Source of all values: a machine-learned model estimating the named method's output, not calculations or measurements. Some random noise has been added.

Note that the estimated HSE06 pairwise binding energy for a complex of As substituting for Al and one Fe atom in an interstitial position at nearest-neighbour separation in α-Al2O3 (remark: all defects neutral) is 1.5 eV.
For Sn occupying one Ge site at the junction of Hf3Ge2 (U3Si2 type) and Ge(110) (remark: an idealized interface), the segregation energy (final minus initial energy as the dopant leaves the semiconductor interior for the best interface site) expected from estimated r2SCAN is -0.6 eV.
The entry for a dopant-vacancy complex of composition ZnBV in Ge (remark: all defects neutral) records the estimated HSE06 overall binding energy as about 0.83 eV.
Result for an extra Ta atom on the monolayer directly beside Cr substituting for Te in monolayer MoTe2 (remark: all defects neutral), estimated HSE06 level, binding energy: about 1.9 eV.
With exchange and correlation described by estimated r2SCAN, the dopant segregation energy (positive if the dopant prefers the semiconductor interior to every interface site) for an interface between Be and Ge(110) containing the Zn_i defect (remark: an idealized interface) is -2.0 eV.
Result for an extra F atom between lattice sites as a nearest neighbour of Sr occupying one Ge site in germanium, estimated HSE06 level, pair binding energy (neutral charge states, negative if unbound): about 1.5 eV.
Turning to the B interstitial captured by a vacancy left by a missing Ti atom in rutile TiO2, the estimated HSE06 neutral-pair binding energy (positive when the pair is more stable than its separate neutral parts) amounts to 6.5 eV.
The interstitial trapping energy obtained with estimated HSE06 for Ti at an interstitial site added to a vacant site bordered by two P in substitutional positions in Si (remark: all defects neutral) is about 2.9 eV.
The estimated HSE06 neutral binding energy (referenced to the two isolated neutral defects, positive if pairing is favoured) for a pair of adjacent defects in bixbyite Sc2O3 comprising substitutional Cr on the Sc site and Ag at a site normally held by Sc is about 1.6 eV.
We report the estimated HSE06 binding energy (neutral pair relative to its separate neutral parts, positive if bound) for monolayer WSe2 containing the C adatom and the Se vacancy as nearest neighbours as about 3.7 eV.
For the pair binding energy (energy of the isolated neutral defects minus that of the neutral pair) of orthorhombic Si2N2O containing P at a site normally held by N and a single Zn interstitial as nearest neighbours, estimated HSE06 yields 1.2 eV.
[estimated r2SCAN] The interface segregation energy (lowest-energy interface site minus semiconductor bulk site) for one Ni atom in an interstitial position at the Ge(110) face beneath a layer of ZrSi2 (C49) (remark: an idealized interface) is about -2.5 eV.
The pair binding energy (energy of the isolated neutral defects minus that of the neutral pair) for a defect pair in wurtzite BeO with a single Pt interstitial next to the Ru-on-Be substitution, according to estimated HSE06, is 2.9 eV.
System: an interface holding B at 1/2 monolayer coverage between Au(001) and B-ended aluminium diboride-type NbB2(0001) (remark: this method has passed no lab check, and failed one on pairs that react); functional: estimated r2SCAN+rVV10; relaxed separation work (lower of the values for leaving the impurity on the film or on the substrate): 2.4 J/m².
Going by estimated r2SCAN, the relaxed work of adhesion for the In(101)/HfN(001) (rock salt structure) junction incorporating 1.1e15 atoms/cm² of F (remark: not checked against measurements) should be 0.41 J/m2.
If estimated r2SCAN is used for an extra Cr atom between lattice sites at the interface that SiGe(001) forms with amorphous Ti0.8Si0.2O2 (remark: an idealized interface; a learned potential made the glass), the resulting best-site segregation energy is -0.2 eV.
Estimated HSE06 | a defect pair in cuprite Cu2O with the As-on-O substitution next to Ge on the Cu sublattice (remark: all defects neutral) | pair binding energy | 1.2 eV
Going by estimated r2SCAN+rVV10, the relaxed work of separation for the Pd(111)/baddeleyite-type ZrO2(111) stack with C impurities at 1.1e15 cm⁻² between the layers (remark: this method failed a lab check: a work of adhesion's change between two substrates) should be about 1.1 J/m².
